Estimated by a model fitted to DFT

When cubic Sc3InN(110) on B3 AlSb(110) is calculated with ML-r2SCAN+rVV10 (remark: this method failed a lab check: work of separation), the work of separation W_sep is 2.22 J m⁻².